Estimated by a model fitted to DFT

## cubic Au(100)/rhombohedral Bi4Se3(0001) interface
ML-r2SCAN+rVV10 results
interfacial work of separation: 1.12 J/m^2

## cubic Ta(100)/rhombohedral LaAlO3(01-12) interface
ML-r2SCAN+rVV10 results
remark: this method failed a lab check: work of separation
interfacial work of separation: 1.77 J/m^2

## cubic HfB12(110)/cubic CaF2(110) interface
ML-r2SCAN+rVV10 results
remark: this method failed a lab check: work of separation
interfacial work of separation: 1.37 J/m^2

## Pnma NiSi(001) on I41md TaAs(001)
ML-r2SCAN+rVV10 results
interfacial work of separation: 3.95 J/m^2